# Output of a DFT surrogate for possibly hypothetical materials

an ML model of the study of adsorption in HSE06+D4 (starting from r2SCAN's structures) run on Co2AlFe2 (Cmmm), (041) surface finished: ΔE_ads(OH) at the HSE06-D4 level = -0.96 eV
ML-r²SCAN run on YTiGe2 (P4/nmm), (001) surface finished: work function Φ = 3.14 eV
ML-r²SCAN run on La2CuCdAs2O2 (P-4m2) finished: predicted band-gap energy = 0.00 eV
ML-r2SCAN+rVV10 run on Ag2In2SeTe3 (C2) finished: rigidity modulus = 13.5 GPa